# Machine-learning estimates for materials that may not exist (not calculations)

Formula & Space group & Method & Remark & Result \\
\hline
K6Mg2(CO3)4(SO4) & Fd-3 & ML-r²SCAN + SOC & - & r2SCAN+SOC band gap 5.12 eV \\
Si$_{1-x}$Ge$_x$ (x = 0.34375)/Sn on a (001) Ge$_{0.9}$Sn$_{0.1}$ substrate & - & ML-HSE06 + SOC & - & estimated band gap E$_g$ of Sn 0.448 eV \\
Mn2TcGa3 & P-4m2 & ML-r2SCAN meta-GGA & - & interband ε$_2$ at 1.5 eV 27.6 \\
Ta(110)–Mg-terminated KMgF$_3$(001) interface & - & ML-r²SCAN+rVV10 & this method failed a lab check & contact angle (CA) 141 degrees \\
C$_{15}$H$_{16}$O$_2$Mo & P$\bar{1}$, no. 2 & ML-r²SCAN+rVV10 shifted to the HSE06 gap & - & n at 589 nm 2.03 \\
YLaS$_2$Se & P2$_1$/m, no. 11 & ML-r2SCAN meta-GGA & - & max. phonon frequency 327 1/cm \\
CoTa$_4$ & I4/m, no. 87 & ML-r2SCAN meta-GGA & - & total magnetic moment per atom 0.034 μ_B/atom \\
CoClH & P4/nmm, no. 129 & ML-r2SCAN meta-GGA & - & effective mass of holes in the a–b plane 2.71 m_0 \\
Ca8Zr3Ta3As5S13 & P4/nmm & ML-HSE06 hybrid DFT & - & estimated electronic band gap E$_g$ with SOC included 0.00 eV \\
Ta$_2$K$_4$S$_{11}$ & P$\bar{1}$, no. 2 & ML-r²SCAN+rVV10 and r²SCAN & - & wavenumber of the most intense infrared band 300 1/cm \\
RbRa2ZrGeIO10 & C2/c & ML-r2SCAN meta-GGA & - & wavenumber of the most intense infrared band 552 1/cm \\
SbO(PO4) & Cmmm & ML-r2SCAN meta-GGA & - & estimated smallest direct band-gap energy E$_g$,dir 3.19 eV \\